All results below come from a machine-learned surrogate that estimates what the named method would give; none is a calculation or measurement. Some random noise has been added.

For Bi(0001) on MoN-terminated MoN(112̄0) with 4.5e14 atoms/cm² of F trapped beneath the film (remark: this method has passed no lab check, and failed one on pairs that react), the separation energy per unit area (after relaxation, impurity kept on the side that minimizes the energy) expected from ML-r²SCAN+rVV10 is 0.6 J m-2.
The ML-r²SCAN+rVV10 functional places the separation energy per unit area (after relaxation, impurity kept on the side that minimizes the energy) for In(101) on BaWO₄(001) with an amount of S equivalent to 1/3 ML where the two meet (remark: this method failed a lab check: a work of adhesion's change between two substrates) at 0.57 J m-2.
For the In(101)/ZnO(112̄0) interface after the addition of H at an areal density of 5.2 nm^-2 (remark: not checked against measurements), the relaxed work of separation (cost per unit area of detaching the film, with the impurity on the more favourable face) expected from ML-r²SCAN is 0.72 J m-2.
Question: For a film of Mo(110) on Mo₂N(001) with F at an areal density of 10.2 nm^-2 at the interface (remark: this method has passed no lab check, and failed one on pairs that react), what is the interfacial work of separation (both surfaces relaxed, impurity retained by the one that binds it more strongly) in ML-r²SCAN+rVV10? Answer: 1.4 J m-2.
Turning to the Cu(111)/SnO₂(101) interface after the addition of an amount of Cl equivalent to 0.60 ML (remark: this method failed a lab check: a work of adhesion's change between two substrates), the ML-r²SCAN+rVV10 relaxed separation energy per unit area amounts to 0.7 J m-2.
For the relaxed work of separation (cost per unit area of detaching the film, with the impurity on the more favourable face) for Nb₂O₅(111) coated with Ru(0001), with an amount of S equivalent to 0.38 ML at the boundary (remark: not checked against measurements), the ML-r²SCAN value is 0.3 J m-2.
The ML-r²SCAN result for the relaxed work of separation of a layer of Sn(100) on a substrate of Mo-terminated Mo₂B(001) with an amount of H equivalent to 0.40 ML sandwiched between them (remark: not checked against measurements) is 2.1 J m-2.
Within the ML-r²SCAN approximation, the impurity-modified work of separation for the TiN(001)-on-Ru-terminated RuSi(111) interface carrying 0.50 ML of Cl (remark: not checked against measurements) takes the value about 1.21 J m-2.
As for Hf-terminated HfB₂(0001) covered first with H at 0.92 monolayer coverage and then with W(110) (remark: this method has passed no lab check, and failed one on pairs that react), the relaxed work of separation (cost per unit area of detaching the film, with the impurity on the more favourable face) with ML-r²SCAN+rVV10 comes out at 3.1 J m-2.
If ML-r²SCAN is used for Hf(0001)/LiCl(001) with 0.60 ML of P between film and substrate (remark: not checked against measurements), the resulting work of separation after relaxation is 0.52 J m-2.
